Estimated by a model fitted to DFT

Crystal	Symmetry	System	Functional	Remark	Result
α-tin monoxide	-	Mg dopant on a Sn site next to a Zn dopant on a Sn site	surrogate DFT-HSE06	-	binding energy (Mg(Sn)^{×} + Zn(Sn)′′ -> (Mg(Sn)–Zn(Sn))′′, positive if bound) 0.24 eV
gallium arsenide (GaAs)	-	Ga-site vacancy next to an interstitial Mn atom	estimated DFT-HSE06	-	binding energy (V(Ga)′ + Mn(i)^{•} -> (V(Ga)–Mn(i))^{×}, positive if bound) 2.23 eV
wurtzite AlN	P63mc	Br on N's site next to Mn on Al's site	ML-estimated DFT-HSE06	-	binding energy (p-type limit, EF = Ev, positive if bound) -1.33 eV
corundum (alumina)	-	F dopant on an O site next to an interstitial Be atom	surrogate DFT-HSE06	-	binding energy (EF = Ev + Eg/2, positive if bound) -0.8 eV
zinc blende silicon carbide	-	Cl dopant on a C site next to a Ga dopant on a C site	ML-predicted DFT-HSE06	shallow levels aren't counted	ε(+/0) − Ev 2.05 eV
HfO2	Pca21	W on Hf's site next to interstitial Fe	ML-predicted DFT-HSE06	-	binding energy (W(Hf)′′′ + Fe(i)^{×} -> (W(Hf)–Fe(i))′′′, positive if bound) 1.04 eV
cadmium telluride (CdTe)	-	Ti dopant on a Cd site next to an interstitial Li atom	surrogate DFT-HSE06	-	binding energy (Ti(Cd)^{×} + Li(i)^{•} -> (Ti(Cd)–Li(i))^{•}, positive if bound) 0.15 eV
In2O3	Ia-3	Nb migration by the vacancy mechanism, bixbyite, on In's site, paired with a vacancy of In, charge -1	ML-predicted DFT-HSE06	-	migration barrier 3.08 eV